compound & space group & theory & remark & result \\
\hline
I4/mmm WSi2(001) on P4/mmm PdHg(101) & - & ML-r2SCAN+rVV10 & this method failed a lab check & W_sep 2.62 J/m² \\
Si3C2S2 & #115 & ML-r2SCAN+rVV10 & - & hole mass 0.83 m_e \\
LaThBTe & R3m & ML-r2SCAN+rVV10 & - & E_f -0.89 eV per atom \\
HfPtO3 & #51 & ML-r2SCAN & - & shear modulus 72 GPa \\